# Neural-network predictions for materials that may not exist (not simulated directly)

Ni5Cu3HfY2O13 (P21, No. 4)
functional: ML-r2SCAN+U
d ln M/d ln V: 0.19

CuZrGe (Pnma, No. 62)
functional: ML-DFT (r2SCAN)
d ln M/d ln V: 1.33

VTiSi (I4/mmm, No. 139)
functional: ML-DFT (r2SCAN)
d ln M/d ln V: 8.15

Ru2CuW (P4/mmm, No. 123)
functional: ML-DFT (r2SCAN)
d ln M/d ln V: 6.79